1. cubic Pd3Sb4O6F6 (I-43m), neutral O-site vacancy (VO), O-rich conditions: ML-r2SCAN formation enthalpy 3.00 eV